Within ML-r²SCAN, Be8Sc6Ta3Zn4Zr3 (P4/mmm, no. 123) is found to have a reflectivity (633 nm) of 56.1 %.